Surrogate-model predictions

| crystal | functional | separation work [J/m2] |
|---|---|---|
| Fm-3m CdO(100) on Pna21 CdP2(100) | estimated r2SCAN+rVV10 | 0.78 |